Properties predicted by machine learning for known or invented materials (not first-principles results)

| formula | symmetry | system | theory | remark | (1+/0) charge transition level above the VBM [eV] |
|---|---|---|---|---|---|
| Ni2Zn2As6N12O | P21 | antisite nitrogen on the nickel sublattice (NNi) | ML-r²SCAN with HSE06 band edges | further charges may be stable | 1.13 |
| GaP | F-43m | P on Ga's site | ML-HSE06 | further charges may be stable | 1.29 |
| ZrCu2O5 | P-1 | oxygen self-interstitial (O_i) | ML-r²SCAN with HSE06 band edges | further charges may be stable | 0.94 |
| NbAu3Te4 | P-43m | mercury incorporated on the tellurium sublattice (HgTe) | ML-HSE06 | further charges may be stable | 0.25 |
| Y2CaS4 | Pnma | aluminum incorporated on the yttrium sublattice (AlY) | ML-DD-RSH-CAM | further charges may be stable | 0.47 |
| TiBa2S4 | P21/m | lanthanum incorporated on the barium sublattice (LaBa) | ML-r²SCAN+rVV10 with HSE06 band edges | further charges may be stable | 2.64 |
| NZP-type SrZr4P6O24 | - | nitrogen incorporated on the oxygen sublattice (NO) | ML-HSE06 | further charges may be stable | 1.49 |
| BeCl2 (beryllium chloride) | Ibam | missing chlorine atom (VCl) | ML-r²SCAN+rVV10 with HSE06 band edges | further charges may be stable | 4.11 |
| CaBaO2 | Pnma | cobalt incorporated on the calcium sublattice (CoCa) | ML-DD-RSH-CAM | further charges may be stable | 2.47 |
| BiMgBa2Sb | Cmc21 | copper incorporated on the bismuth sublattice (CuBi) | ML-HSE06 | further charges may be stable | 0.15 |
| PtCuBiS3 | P212121 | scandium incorporated on the copper sublattice (ScCu) | ML-HSE06 | further charges may be stable | 1.18 |
| BaWO4 (barium tungstate) | I41/a | manganese incorporated on the oxygen sublattice (MnO) | ML-r²SCAN with HSE06 band edges | further charges may be stable | 3.44 |
| BiY5P6 | C2/m | antisite bismuth on the phosphorus sublattice (BiP) | ML-DD-RSH-CAM | further charges may be stable | 0.16 |
| SnSrF6 | R-3 | fluorine self-interstitial (F_i) | ML-HSE06 | further charges may be stable | 1.04 |
| SnBa2 | Pnma | gadolinium incorporated on the barium sublattice (GdBa) | ML-HSE06 | further charges may be stable; 4f levels left out | 0.31 |
| AlN (aluminum nitride) | P63mc | niobium incorporated on the aluminum sublattice (NbAl) | ML-HSE06 | further charges may be stable | 3.69 |
| NbGaBa2O6 | Fm-3m | nitrogen incorporated on the oxygen sublattice (NO) | ML-DD-RSH-CAM | further charges may be stable | 2.09 |
| CdZnSe2 | I-42d | Al on Zn's site | ML-r²SCAN+rVV10 with HSE06 band edges | further charges may be stable | 1.88 |
| BiSe2 | C2/m | Br on Se's site | ML-HSE06 | further charges may be stable | 1.07 |
| Na2Zn(Li2P2O7)2·2H2O | P-1 | strontium incorporated on the zinc sublattice (SrZn) | ML-r²SCAN with HSE06 band edges | further charges may be stable | 1.23 |
| SrCaC2O6 | P321 | missing oxygen atom (VO) | ML-HSE06 | further charges may be stable | 2.56 |
| GaBa2GeN | P21/m | sulfur incorporated on the nitrogen sublattice (SN) | ML-r²SCAN+rVV10 with HSE06 band edges | further charges may be stable | 0.34 |
| GaAs | F-43m | V on Ga's site | ML-HSE06 | further charges may be stable | 0.01 |
| BaP3 | C2/m | Ge on P's site | ML-r²SCAN+rVV10 with HSE06 band edges | further charges may be stable | 0.13 |